{"formula": "amorphous Al70As21Ti9 oxide", "xc": "an ML model of a learned potential", "density [g cm⁻³]": 3.28}
{"formula": "a-As44Ga10Se41Si5", "xc": "an ML model of a learned potential", "density [g cm⁻³]": 4.33}
{"formula": "a-Ga8Ge56Si5Te31", "xc": "an ML model of a learned potential", "density [g cm⁻³]": 5.03}
{"formula": "a-Ge27Se32Te41", "xc": "an ML model of a learned potential", "density [g cm⁻³]": 4.75}
{"formula": "a-Ge14S79Si7", "xc": "an ML model of a learned potential", "density [g cm⁻³]": 2.05}
{"formula": "amorphous As49Mg47La4 oxide", "xc": "an ML model of a learned potential", "density [g cm⁻³]": 3.68}
{"formula": "amorphous As44Ge11Te43Se2", "xc": "an ML model of a learned potential", "density [g cm⁻³]": 5.11}
{"formula": "amorphous As91Ba9 oxynitride with 37% N", "xc": "an ML model of a learned potential", "density [g cm⁻³]": 4.16}
{"formula": "amorphous Al63Si31La6 oxynitride with 10% N", "xc": "an ML model of a learned potential", "density [g cm⁻³]": 3.05}
{"formula": "a-Ga16Ge23S36Si25", "xc": "an ML model of a learned potential", "density [g cm⁻³]": 3.41}
{"formula": "a-GeOxNy (N/(N+O) = 0.32)", "xc": "an ML model of a learned potential", "density [g cm⁻³]": 3.80}
{"formula": "amorphous Al50La29Sb14Ti7 oxide", "xc": "an ML model of a learned potential", "density [g cm⁻³]": 4.45}